Machine-learning estimates, not calculations

Compound	Theory	Remark	Result
cubic La (111)/monoclinic Co2Al9 (001) interface	ML-estimated r2SCAN+rVV10	-	work of interfacial separation 2.56 J/m^2
orthorhombic Nb2B3 (010)/hexagonal BeO (11-20) interface	ML-estimated r2SCAN+rVV10	this method failed a lab check: work of separation	work of interfacial separation 1.91 J/m^2
cubic TiN (100)/hexagonal C (0001) interface	ML-estimated r2SCAN+rVV10	-	work of interfacial separation 0.57 J/m^2
orthorhombic Ir2Si (001)/tetragonal Ir3Si (101) interface	ML-estimated r2SCAN+rVV10	-	work of interfacial separation 4.19 J/m^2
cubic Cu (100)/monoclinic Pt6Si5 (001) interface	ML-estimated r2SCAN+rVV10	-	work of interfacial separation 3.25 J/m^2
tetragonal SrNb4O6 (001)/hexagonal Ti3Al (0001) interface	ML-estimated r2SCAN+rVV10	-	work of interfacial separation 2.14 J/m^2
orthorhombic Ir2Si (010)/cubic LuRh2 (110) interface	ML-estimated r2SCAN+rVV10	-	work of interfacial separation 4.42 J/m^2
cubic Au (100)/cubic NbFeSb (110) interface	ML-estimated r2SCAN+rVV10	this method failed a lab check: work of separation	work of interfacial separation 2.65 J/m^2
C2/c Cu6Sn5(110) on Pnma Ru2Si(001)	ML-estimated r2SCAN+rVV10	-	work of interfacial separation 3.03 J/m^2
cubic HoMg (110)/tetragonal CuGaS2 (110) interface	ML-estimated r2SCAN+rVV10	this method failed a lab check: work of separation	work of interfacial separation 2.32 J/m^2
tetragonal Nb5Se4 (100)/cubic Rb2PtCl6 (110) interface	ML-estimated r2SCAN+rVV10	this method failed a lab check: work of separation	work of interfacial separation 0.63 J/m^2
orthorhombic FeP2 (010)/rhombohedral MgPdF6 (0001) interface	ML-estimated r2SCAN+rVV10	-	work of interfacial separation 3.06 J/m^2
tetragonal AuBr (001)/tetragonal CuAlTe2 (110) interface	ML-estimated r2SCAN+rVV10	-	work of interfacial separation 0.25 J/m^2
hexagonal SrPd5 (0001)/hexagonal Sc2O2S (0001) interface	ML-estimated r2SCAN+rVV10	this method failed a lab check: work of separation	work of interfacial separation 1.06 J/m^2
Pm-3n Mo3Ga(100) on P-6m2 ZrTe(10-10)	ML-estimated r2SCAN+rVV10	-	work of interfacial separation 1.65 J/m^2
cubic NbC (100)/tetragonal Mo5Ge3 (110) interface	ML-estimated r2SCAN+rVV10	-	work of interfacial separation 2.63 J/m^2
orthorhombic La2TiO5 (001)/monoclinic PbTi3O7 (100) interface	ML-estimated r2SCAN+rVV10	-	work of interfacial separation 2.1 J/m^2
cubic Ag (110)/hexagonal YCu5 (10-10) interface	ML-estimated r2SCAN+rVV10	-	work of interfacial separation 2.41 J/m^2
cubic AlP (111)A/cubic ThO2 (111) interface	ML-estimated r2SCAN+rVV10	-	work of interfacial separation 1.78 J/m^2
rhombohedral RbLaO2 (10-14)/tetragonal SrMoO4 (001) interface	ML-estimated r2SCAN+rVV10	-	work of interfacial separation 0.69 J/m^2
P63/mmc TlInS2(0001) on P63/mmc InSe(0001)	ML-estimated r2SCAN+rVV10	-	work of interfacial separation 0.22 J/m^2
tetragonal PdHg (101)/rhombohedral InF3 (10-14) interface	ML-estimated r2SCAN+rVV10	this method failed a lab check: work of separation	work of interfacial separation 0.78 J/m^2
cubic TbMg (100)/hexagonal Ti (10-11) interface	ML-estimated r2SCAN+rVV10	-	work of interfacial separation 2.85 J/m^2
R3m MoS2(0001) on Ia-3 Ho2O3(110)	ML-estimated r2SCAN+rVV10	-	work of interfacial separation 0.47 J/m^2
cubic YPt2 (100)/tetragonal Pd4S (001) interface	ML-estimated r2SCAN+rVV10	-	work of interfacial separation 3.97 J/m^2
tetragonal In (001)/tetragonal Ir3Si (001) interface	ML-estimated r2SCAN+rVV10	-	work of interfacial separation 3.31 J/m^2
tetragonal TaP (103)/cubic NiSi2 (111) interface	ML-estimated r2SCAN+rVV10	-	work of interfacial separation 1.85 J/m^2
TiAl (101)/VN (110) (rock salt type) interface	ML-estimated r2SCAN+rVV10	this method has passed no lab check, and failed one on pairs that react	work of separation (WoS) 3.76 J/m^2
cubic NiO (100)/tetragonal BaTiO3 (100) interface	ML-estimated r2SCAN+rVV10	-	work of interfacial separation 2.56 J/m^2
P4/nmm InBi(001) on Pm-3m BaZrO3(100)	ML-estimated r2SCAN+rVV10	this method failed a lab check: work of separation	work of interfacial separation 0.43 J/m^2
Pm-3m PrHg(100) on Pnma Cr3C2(100)	ML-estimated r2SCAN+rVV10	-	work of interfacial separation 3.54 J/m^2
cubic PrHg (110)/cubic MgO (100) interface	ML-estimated r2SCAN+rVV10	this method failed a lab check: work of separation	work of interfacial separation 0.61 J/m^2